# A fitted model's guesses for known or invented materials

When amorphous hafnium lead silicon oxide (Pb/(Hf+Pb+Si) = 0.15, Si/(Hf+Pb+Si) = 0.13) is calculated with ML-r²SCAN+rVV10 (remark: a learned potential made the glass), the Young's modulus is 108 GPa.

We ran ML-r²SCAN+rVV10 on amorphous silicon germanium titanium magnesium oxide (Ge/(Si+Ge+Ti+Mg) = 0.15, Ti/(Si+Ge+Ti+Mg) = 0.15, Mg/(Si+Ge+Ti+Mg) = 0.14) (remark: a learned potential made the glass) and found that its Young's modulus is 70 GPa.

When amorphous aluminum germanium oxide (Al₀.₉₃Ge₀.₀₇O₁.₅₃₅) is calculated with ML-r²SCAN+rVV10 (remark: a learned potential made the glass), the Young's modulus is 161 GPa.

When amorphous silicon germanium zinc oxide (Ge/(Si+Ge+Zn) = 0.24, Zn/(Si+Ge+Zn) = 0.08) is calculated with ML-r²SCAN+rVV10 (remark: a learned potential made the glass), the Young's modulus is 59 GPa.